crystal  symmetry  theory  remark  result
Mo3V5Ho4  P-62m  ML-GGA-PBEsol  -  formation energy 0.10 eV per atom
Al4SrO7  P31m  ML-r²SCAN  -  electron effective mass 0.44 electron masses
hexagonal WN(10-10)/cubic InSb(110)  -  ML-r2SCAN+rVV10 with HSE06 band edges  this method failed a lab check  electron barrier -0.10 eV
RhGa in contact with 3C-SiC(001)  -  ML-r2SCAN with HSE06 band edges  this method failed a lab check  electron barrier 0.84 eV
La3OsU2  P63/mmc  ML-r²SCAN  -  formation energy -0.01 eV per atom
Zr2NS  R-3m  ML-r²SCAN  -  phonon-limited resistivity at 300 K 35.4 μΩ cm
Cs6Na9AlAs6  P21/m  ML-r2SCAN+rVV10  -  formation energy -0.58 eV per atom
Th2Si3  Imm2  ML-r²SCAN  -  predicted band gap 0.00 eV
Mg3Sb4S9  C2/m  ML-r2SCAN+rVV10  -  shear modulus 21.0 GPa
Zr4CaRa3O12(001) surface  Cc  ML-r2SCAN+rVV10  -  ionization energy 4.67 eV
junction between PbSnO3 and PbHfxSn1−xO3 (x = 0.25), strained to LaScO3 (001)  -  an ML model of a dielectric-dependent hybrid + SOC  this method failed a lab check  electron barrier from the first layer into the second 0.43 eV
Pd4BaO8(0001) surface  R-3m  ML-r²SCAN  -  surface energy 0.61 J/m²